Values estimated by a neural network for real and hypothetical materials (not simulated directly).

crystal	symmetry	functional	Poisson's ratio (μ)
CaHfTaIr2	I-4m2	ML-r²SCAN	0.356
KMo3O4(TaO4)3	P-1	ML-r2SCAN+U	0.250
La3Mn4Ge4	Immm	ML-r²SCAN	0.220
TiNbCoNiSi2	Pmn21	ML-r²SCAN	0.252
Ca2SnSe4	I4/mmm	ML-r²SCAN	0.314
BaZnGe4Pd3Rh5	R3m	ML-r²SCAN	0.323
Hf2Ni3Pt	P4mm	ML-r²SCAN	0.369
Mg2Ni21B6	Fm-3m	ML-r²SCAN	0.318
HfWFeRu	P4mm	ML-r²SCAN	0.311
La4BiP2S	Imma	ML-r2SCAN+rVV10	0.254
ScNbAl	P-6m2	ML-r²SCAN	0.272
Y8Zr3Sc4Sb15	I4/mcm	ML-r²SCAN	0.248